At the ML-r2SCAN level, Sc2Au2GaSb (space group I-42d) shows an absolute value of the hydrostatic piezoelectric charge coefficient of 0.04 pC/N.
At the ML-r2SCAN level, Nb₂CaS₅F₃ (space group P2₁, #4) shows an absolute value of the hydrostatic piezoelectric charge coefficient of 2.48 pC/N.
At the ML-r2SCAN+rVV10 and r2SCAN level, CuCsTe₄ (space group P2₁2₁2₁, #19) shows an absolute value of the hydrostatic piezoelectric charge coefficient of 0.05 pC/N.
According to ML-r2SCAN, RhRu₃Pd₄Ag₄F₂₄ (space group Imm2, #44) has an absolute value of the hydrostatic piezoelectric charge coefficient of 1.35 pC/N.